{"formula": "cubic BiCo₃Cr₄O₁₂", "sg": "Im3̄", "xc": "ML-r2SCAN+U shifted to the HSE06 gap", "refractive index at long wavelengths": 2.6}
{"formula": "SbWSeS3", "sg": "Pm", "xc": "ML-r2SCAN+rVV10", "elastic constant (C44) [GPa]": 13}